A fitted model's guesses for real and hypothetical materials:

Pd<sub>2</sub>LaSrGe<sub>4</sub> (Amm2) by ML-r2SCAN -> average sound velocity 2.5 km/s
HCdInS<sub>3</sub> (Cm) by ML-r2SCAN+rVV10 and r2SCAN -> elastic stiffness C13 26 GPa
Sn<sub>6</sub>GeO<sub>8</sub> (P6<sub>3</sub>mc) by ML-r2SCAN -> ⟨ħω_LO⟩ 47 meV
HgMgC<sub>2</sub>O<sub>6</sub> (P-1) by ML-r2SCAN -> highest zone-center longitudinal optical phonon frequency 1619 cm-1
HfMoGa4 (Fd-3m) by ML-r2SCAN -> cohesive energy E<sub>c</sub> including the spin-orbit interaction 4.0 eV per atom
V<sub>2</sub>Sc<sub>5</sub>MgGaN<sub>8</sub> (P4mm) by ML-PBEsol -> magnetization 0.00 T
La3Si2Al4 (C2/m) by ML-r2SCAN -> absorptive part of the interband relative permittivity at 1 eV 24
Ga<sub>3</sub>Ca<sub>3</sub>Ge<sub>2</sub>SbO<sub>14</sub> (P321) by ML-r2SCAN -> in-plane electron effective mass m*<sub>ab</sub> 0.4 m₀
TiS (P-6m2) by ML-r2SCAN -> absorptive part of the interband relative permittivity at 3 eV 12
Fr<sub>2</sub>O<sub>2</sub>H<sub>2</sub>SCl<sub>4</sub> (C222<sub>1</sub>) by ML-r2SCAN shifted to the HSE06 gap -> constringence 25
TaHf<sub>3</sub>As<sub>2</sub> (Amm2) by ML-r2SCAN -> ΔH<sub>f</sub> (incl. SOC) -0.8 eV per atom
AlAu<sub>5</sub>Rh<sub>2</sub> (P4/mmm) by ML-r2SCAN -> ρ 16 g/cm3